Machine-learning estimates for real and hypothetical materials

With ML-r²SCAN, we obtain for a ScBe electrode on Al2O3 (remark: a learned potential made the glass; this method failed a lab check) an effective gate work function φm,eff of 3.46 eV. With ML-r2SCAN+rVV10, we obtain for the MgB7(010)/CsF(110) interface (remark: this method failed a lab check) a work of separation of 1.08 J m-2. With ML-r2SCAN+rVV10, we obtain for La6PtNb3Se2 (space group P2/m) a G-modulus of 25.4 GPa. Calculations on F-43m ZnSe(110) on Fm-3m MnSe(100) with ML-r2SCAN+rVV10 with HSE06 band edges yield a band offset VBM(ZnSe) − VBM(MnSe) of -0.72 eV. With ML-r2SCAN+rVV10, we obtain for Pnma NiGe(001) on Pm-3m TbZn(100) (remark: this method failed a lab check) a work of separation of 3.22 J m-2. With ML-r2SCAN on a learned potential's paths, we obtain for interstitial Na (Na_i) diffusion in Na2Li2P3O3 (space group P2_1) (ion charge: 3, path: the easiest) a migration energy of 0.25 eV. With ML-r²SCAN, we obtain for Ra3Ta2O8 (space group R-3m) a r2SCAN high-frequency relative permittivity of 3.43. Calculations on a substitutional Zr impurity at the Ag site in Ag3NbS4 (space group P-43m) with ML-r2SCAN+rVV10 with HSE06 band edges (remark: further charges may be stable) yield a (+1/0) thermodynamic transition level above the valence band edge of 1.40 eV. With ML-HSE, we obtain for a (01-1)-oriented LaBi7Ti16O44 surface (space group P1) (from the bulk band edges) an IP of 7.32 eV. Calculations on the Ni host with Au solute at T = 750 K with ML-r²SCAN yield a free energy of solute segregation to grain boundaries of -0.60 eV. With ML-r2SCAN with HSE06's shift, we obtain for a-HfO2–La2O3–Al2O3–BaO (56.2 mol% HfO2, 19 mol% La2O3, 11.8 mol% Al2O3, 13.1 mol% BaO) (remark: a learned potential made the glass; this method failed a lab check) a predicted Eg (Tauc) of 5.52 eV. Calculations on Sc5Si3/Si(111), with segregated Hf with ML-r2SCAN with HSE06 band edges (remark: this method failed a lab check) yield an n-type SBH of 0.17 eV.